Rough figures, taken from calculations and perturbed at random

crystal & space group & case & method & remark & result \\
\hline
HfO2 & Pca21 & F on O's site next to La on Hf's site & approximate HSE06 & the host may rearrange around F_O–La_Hf(+2) & transition level ε(+2/+1) measured from the VBM 0.05 eV \\
monoclinic ZrO$_2$ & P2$_1$/c & Al–Ge complex (Al$_{\mathrm{Zr}}$–Ge$_{\mathrm{Zr}}$) & approximate HSE06 & the host may rearrange around Al_Zr–Ge_Zr(+2); the host may rearrange around Al_Zr(+1) & complex binding energy for (Al$_{\mathrm{Zr}}$-Ge$_{\mathrm{Zr}}$)[+2] from Al$_{\mathrm{Zr}}$[+1] + Ge$_{\mathrm{Zr}}$[+1] (energy cost of separating the pair) 0.13 eV \\
wurtzite GaN & P6$_3$mc & Be–Si complex (Be$_{\mathrm{Ga}}$–Si$_{\mathrm{Ga}}$) & approximate HSE06 & - & complex binding energy for Fermi level at the conduction band minimum (energy cost of separating the pair) 0.5 eV \\
4H-SiC & P63mc & Mg on Si's site next to N on C's site & approximate HSE06 & - & transition level ε(0/-1) measured from the VBM 0.81 eV \\